Machine-learning estimates, not calculations

At the estimated r2SCAN+rVV10 level, Pnnm CrB4(001) on P-3m1 PtSe2(0001) shows a work of separation of 1.17 J/m².
According to estimated r2SCAN+rVV10, hexagonal Zr5Al3C(10-11) with a tetragonal MnPd(101) overlayer has a work of separation of 3.22 J/m².